{"compound": "SrLa2Pd4As4", "space_group": "Pmmm", "method": "ML-r²SCAN", "E_form [eV/atom]": -1.13}